Estimates for ideal, clean interfaces

We ran surrogate r2SCAN+rVV10 on P6/mmm LaZn5(0001) on P6/mmm ThNi2(0001) and found that its work of separation is 3.56 J/m².

When P-6m2 WC(10-10) on I-42d CdSiAs2(110) is calculated with surrogate r2SCAN+rVV10 (remark: this method failed a lab check: work of separation), the work of separation is 1.7 J/m².

When a cubic TiNiSn(100)/cubic GaAs(110) junction is calculated with surrogate r2SCAN+rVV10, the work of separation is 1.6 J/m².

When the CrB-type YSi(111)/Sn(100) interface is calculated with surrogate r2SCAN+rVV10 (remark: this method has passed no lab check, and failed one on pairs that react), the work of separation is 1.46 J/m².

When P63/mmc Hf(0001) on F-43m AlAs(111)A is calculated with surrogate r2SCAN+rVV10 (remark: this method failed a lab check: work of separation), the work of separation is 2.51 J/m².

When a C15 ScNi2(111)/oP10-CrB4(001) junction is calculated with surrogate r2SCAN+rVV10, the work of separation is 4.37 J/m².

We ran surrogate r2SCAN+rVV10 on Pm-3m TmTl(110) on P4/nmm LaSF(001) (remark: this method failed a lab check: work of separation) and found that its work of separation is 1.28 J/m².

When a hexagonal LaZn5(0001)/rhombohedral Bi(0001) junction is calculated with surrogate r2SCAN+rVV10, the work of separation is 0.91 J/m².

When Sb(0001) on Ta2B(101) (CuAl2 structure) is calculated with surrogate r2SCAN+rVV10 (remark: this method has passed no lab check, and failed one on pairs that react), the work of separation is 2.36 J/m².

We ran surrogate r2SCAN+rVV10 on Ga(010) on PdSi(111) (MnP structure) (remark: this method has passed no lab check, and failed one on pairs that react) and found that its work of separation is 2.01 J/m².

When P4/mmm CuAu(001) on I4/mcm Fe2B(101) is calculated with surrogate r2SCAN+rVV10, the work of separation is 3.62 J/m².

When a fcc Pb(110)/tetragonal Ti2N(110) junction is calculated with surrogate r2SCAN+rVV10, the work of separation is 2.62 J/m².

We ran surrogate r2SCAN+rVV10 on a fcc Al(110)/cubic ThN(100) junction and found that its work of separation is 1.66 J/m².

When a L12 Ni3Si(110)/B2 TiTc(110) junction is calculated with surrogate r2SCAN+rVV10, the work of separation is 4.89 J/m².

We ran surrogate r2SCAN+rVV10 on a cubic HfW2(111)/orthorhombic Cu3Sn(100) junction and found that its work of separation is 3.81 J/m².

When a delafossite PtCoO2(11-20)/cubic SrCl2(111) junction is calculated with surrogate r2SCAN+rVV10 (remark: this method failed a lab check: work of separation), the work of separation is 0.6 J/m².

We ran surrogate r2SCAN+rVV10 on a tetragonal Pt3Ge(101)/hcp Os(0001) junction and found that its work of separation is 4.45 J/m².

When a tetragonal MgF2(101)/monoclinic Te2O5(100) junction is calculated with surrogate r2SCAN+rVV10, the work of separation is 1.08 J/m².

When a chalcopyrite CuInTe2(110)/orthorhombic InS(010) junction is calculated with surrogate r2SCAN+rVV10, the work of separation is 0.61 J/m².

When P-31m Ta2N(10-10) on Fd-3m ZrW2(110) is calculated with surrogate r2SCAN+rVV10, the work of separation is 4.79 J/m².

We ran surrogate r2SCAN+rVV10 on a tetragonal TiAl3(001)/rhombohedral NaInS2(10-14) junction (remark: this method failed a lab check: work of separation) and found that its work of separation is 1.67 J/m².

We ran surrogate r2SCAN+rVV10 on a trigonal Sb2Te(0001)/tetragonal Ti2N(110) junction and found that its work of separation is 2.77 J/m².

We ran surrogate r2SCAN+rVV10 on Fd-3m SrPd2(110) on Pnnm Pd2B(101) and found that its work of separation is 2.88 J/m².

We ran surrogate r2SCAN+rVV10 on Imma Zn2SnO4(001) [spinel (100)] on P4/nmm BaHCl(001) and found that its work of separation is 0.62 J/m².